Machine-learning estimates, not calculations

Within estimated r2SCAN+rVV10, an Y₂C(0001)/Pt₅Se₄(001) stack is found to have a work of interfacial separation of 2.9 J/m2.
Within estimated r2SCAN+rVV10, a MnPt(110)/RbSmO₂(10-14) stack (remark: this method failed a lab check: work of separation) is found to have a work of interfacial separation of 1.4 J/m2.
Within estimated r2SCAN+rVV10, Pm-3n W(100) on Pm-3n Nb3Pt(110) is found to have a work of interfacial separation of 5.4 J/m2.
Within estimated r2SCAN+rVV10, a TiAl(101)/Ga(001) stack is found to have a work of interfacial separation of 2.6 J/m2.
Within estimated r2SCAN+rVV10, an InBi(001)/Ta₃Al₂C(100) stack is found to have a work of interfacial separation of 2.2 J/m2.
Within estimated r2SCAN+rVV10, P42/mnm RuO2(110) on P4/nmm LaOCl(001) (remark: this method failed a lab check: work of separation) is found to have a work of interfacial separation of 0.5 J/m2.
Within estimated r2SCAN+rVV10, a RuO₂(100)/CrO₂(110) stack is found to have a work of interfacial separation of 1.1 J/m2.
Within estimated r2SCAN+rVV10, an Ag(100)/TiSb₂(110) stack is found to have a work of interfacial separation of 1.7 J/m2.
a V₃Si(100)/monoclinic MoO₂(010) stack was studied in estimated r2SCAN+rVV10, where its work of interfacial separation equals 2.9 J/m2.
Within estimated r2SCAN+rVV10, a PdGa(100)/GaGeTe(0001) stack (remark: this method failed a lab check: work of separation) is found to have a work of interfacial separation of 0.6 J/m2.
Ag(001)/NaTaO₃(010) was studied in estimated r2SCAN+rVV10 (remark: this method failed a lab check: a work of adhesion's change between two substrates), where its work of separation (WoS) equals 0.6 J/m2.
Within estimated r2SCAN+rVV10, a Ti₂C(100)/Co₂Al₉(001) stack is found to have a work of interfacial separation of 3.7 J/m2.